At the ML-r2SCAN with HSE06 band edges level, a Ta$_2$Co/Si(110) Schottky contact, with Ca segregated at the interface (remark: this method failed a lab check) shows an n-SBH of 0.4 eV.